Output of a DFT surrogate for known or invented materials (not calculations)

We ran ML-r2SCAN on La<sub>2</sub>Ga<sub>6</sub>Al (space group P-3m1) and found that its predicted E<sub>gap</sub> is 0.00 eV.

When ZrTaBa<sub>2</sub>PS (space group P4/nmm) is calculated with ML-r2SCAN, the incompressibility is 50.0 GPa.

We ran ML-r2SCAN+rVV10 with HSE06 band edges on Be<sub>Al</sub> in Cu<sub>2</sub>Al<sub>2</sub>Te<sub>3</sub>S (space group C2) (remark: further charges may be stable) and found that its (0/−) level relative to the valence band maximum is 0.06 eV.

When a CaTiO<sub>3</sub>/NaTaO<sub>3</sub> heterostructure on Na<sub>0.5</sub>Ag<sub>0.5</sub>SbO<sub>3</sub>(001) is calculated with an ML model of a dielectric-dependent hybrid + spin-orbit coupling (remark: this method failed a lab check), the electron barrier from CaTiO<sub>3</sub> into NaTaO<sub>3</sub> is 0.18 eV.

When GaO (space group Imm2) is calculated with ML-r2SCAN, the incompressibility is 81 GPa.

We ran ML-r2SCAN, quasi-harmonic to first order on YNiSi (space group Cm) and found that its mean linear thermal expansion coefficient at 300 K from r2SCAN is 10.8 ×10⁻⁶ K⁻¹.

When ZnSbSe (space group Cm) is calculated with ML-r2SCAN, the incompressibility is 40.1 GPa.

When the (10-12) facet of SrAl<sub>2</sub>P<sub>2</sub> (space group P6<sub>3</sub>/mmc) is calculated with ML-r2SCAN, the ionization energy is 3.38 eV.

We ran ML-r2SCAN+rVV10 on Cs<sub>2</sub>C<sub>14</sub>As<sub>3</sub> (space group P-1) and found that its predicted E<sub>gap</sub> is 0.00 eV.

When a GaAsP (P fraction 0.625)/GaAsSb (Sb fraction 0.375) heterostructure on InP(110) is calculated with ML-HSE06 + spin-orbit coupling (remark: this method failed a lab check), the electron barrier from GaAs<sub>0.375</sub>P<sub>0.625</sub> into GaAs<sub>0.625</sub>Sb<sub>0.375</sub> is 0.08 eV.

We ran ML-r2SCAN on LaNiAl (space group Pnma) and found that its ρ(300 K) is 92 μΩ cm.

When Ag(001) on MgTiO<sub>3</sub>(0001) (ilmenite structure) is calculated with ML-r2SCAN+rVV10 with HSE06 band edges, the n-type SBH is 2.10 eV.